Machine-learning estimates, not calculations

Within ML-predicted HSE06, a complex of In at a Zn site and Ti in place of one Zn atom in wurtzite ZnO (P63mc) is found to have a reaction energy gain for In_Zn(+1) + Ti_Zn(+1) + e⁻ → In_Zn–Ti_Zn(+1) of -0.26 eV.
A vacancy on the N site beside Hf replacing a Ga atom in wurtzite GaN was studied in ML-HSE06, where its binding energy (positive if they attract) (between neutral defects) equals 1.17 eV.
Within ML-estimated HSE06, a nearest-neighbor pair of interstitial oxygen and lanthanum on the hafnium site in monoclinic HfO2 (P21/c) is found to have an equilibrium binding energy at mid-gap of 0.17 eV.
Within estimated HSE06, Hf on Si's site next to Sn on Ge's site in zinc-blende SiGe (an ordered alloy) is found to have a binding energy (positive if they attract) (Hf_Si(0) + Sn_Ge(0) → Hf_Si–Sn_Ge(0)) of 0.05 eV.
Within surrogate HSE06, the nearest-neighbour pair of one Be atom in place of a host C atom and interstitial Cu in 4H-SiC is found to have a binding energy (positive if they attract) (Be_C(0) + Cu_i(+1) → Be_C–Cu_i(+1)) of 1.32 eV.
Within surrogate HSE06, an extra Mn atom between lattice sites paired with a single N interstitial at nearest-neighbour distance in silicon is found to have a binding energy with the Fermi level at the conduction band's bottom of 2.19 eV.
Within estimated HSE06, the Ba_Al-Sc_Al complex in θ-Al2O3 (C2/m) is found to have an association energy for Ba_Al(+1) + Sc_Al(+1) → Ba_Al–Sc_Al(+2) of 0.27 eV.
Within surrogate HSE06, a complex of Cu in place of one W atom and a H atom at an interstitial site in 2H-WS2 (P63/mmc) is found to have a binding energy at E_F = the conduction band's bottom of 1.2 eV.
Al replacing a Hf atom next to a Hf vacancy in Hf0.5Zr0.5O2 in hafnia's polar orthorhombic form, with Hf and Zr in alternate (001) planes was studied in estimated HSE06, where its energy gain upon Al_Hf(-1) + v_Hf(0) → Al_Hf–v_Hf(-1) equals 0.96 eV.
Within estimated HSE06, the La_Zr-W_Zr pair in monoclinic ZrO2 (P21/c) is found to have an energy lowering upon pairing, La_Zr(0) + W_Zr(+2) → La_Zr–W_Zr(+2) of 0.37 eV.
The Si_B-Cu_i complex in zinc-blende BAs was studied in ML-estimated HSE06, where its binding energy in the neutral charge state equals 0.93 eV.
A C_O substitution paired with substitutional P on the Ga sublattice in β-Ga2O3 was studied in surrogate HSE06, where its complex binding energy with E_F at the host's own trapped hole's level equals -1.67 eV.
Within ML-estimated HSE06, interstitial H next to interstitial Li in c-In2O3 is found to have a binding energy of the +2 complex of -0.22 eV.
Within ML-predicted HSE06, calcium replacing an yttrium atom next to indium at an yttrium site in bixbyite Y2O3 is found to have a binding energy (positive if they attract) (Ca_Y(-1) + In_Y(0) → Ca_Y–In_Y(-1)) of 0.08 eV.
A nearest-neighbor pair of interstitial hydrogen and a fluorine atom occupying a nitrogen site in h-BN (P63/mmc) was studied in estimated HSE06, where its binding energy (positive if they attract) (F_N(0) + H_i(-1) → F_N–H_i(-1)) equals 1.22 eV.
Within surrogate HSE06, the Hf-on-Al substitution directly beside Hf occupying one Al site in cubic AlAs is found to have a charge-conserving binding energy for Hf_Al(0) + Hf_Al(+1) → Hf_Al–Hf_Al(+1) of 0.22 eV.
P substituting for O as a nearest neighbour of one B atom in place of a host Ti atom in rutile TiO2 was studied in estimated HSE06, where its energy lowering upon pairing, B_Ti(-1) + P_O(+7) → B_Ti–P_O(+6) equals 2.32 eV.
Within ML-predicted HSE06, the O_P-C_i complex in zinc-blende InP is found to have a complex binding energy with E_F at the conduction band's bottom of 1.63 eV.
The Li_Mg-Ni_i pair in periclase (MgO) was studied in ML-estimated HSE06, where its binding energy of the neutral pair equals 4.69 eV.
The nearest-neighbour configuration of interstitial Be and substitutional Cr on the Ge site in germanium was studied in ML-estimated HSE06, where its Fermi-level-dependent binding energy at the valence band's top equals 0.43 eV.
The Hf_Al-Ti_La complex in rhombohedral LaAlO3 was studied in ML-predicted HSE06, where its association energy for Hf_Al(+1) + Ti_La(-1) → Hf_Al–Ti_La(0) equals 0.56 eV.
An empty Zn lattice site in the first coordination shell of the F interstitial in zinc-blende ZnSe was studied in ML-HSE06, where its binding energy at E_F = the valence band's top equals 1.11 eV.
Within ML-predicted HSE06, K on La's site next to interstitial Mn in A-La2O3 is found to have a binding energy evaluated at mid-gap of 1.03 eV.
Within estimated HSE06, substitutional Cd on the Zn site with P substituting for Ga as its nearest neighbour in InGaZnO4 (P2/m) (an ordered alloy) is found to have a binding energy in the neutral charge state of 0.2 eV.